Learned estimates of DFT results for materials that may not exist (not first-principles results):

## Ca9ReO9 [#123]
ML-r²SCAN results
free-carrier plasma frequency: 1.69 eV

## InCu2Mo2S6 [R-3m]
ML-r²SCAN results
free-carrier plasma frequency: 1.75 eV

## Dy4AgSiN [#63]
ML-r²SCAN results
free-carrier plasma frequency: 1.18 eV

## La4NiTe [#11]
ML-r²SCAN results
free-carrier plasma frequency: 1.78 eV

## Zr2NbAl2SnIr2Pt [#99]
ML-r²SCAN results
free-carrier plasma frequency: 3.38 eV

## La6ZnN2 [#139]
ML-r²SCAN, from the Fermi surface results
average plasma frequency: 3.16 eV

## Zr4TaCu5 [#123]
ML-r²SCAN results
free-carrier plasma frequency: 3.54 eV

## Mn4Co3Ir [#47]
ML-r²SCAN results
free-carrier plasma frequency: 3.75 eV